Neural-network predictions for possibly hypothetical materials:

Dy-Pt-Ag compound Dy3Pt7Ag8 (P-62m), neutral Pt vacancy (VPt), platinum-rich environment by ML-DFT (r2SCAN) -> formation energy 0.9 eV
MgGeO3 (magnesium metagermanate) (Pbca), neutral O vacancy (VO), oxygen-rich environment by ML-DFT (r2SCAN) -> formation energy 3.8 eV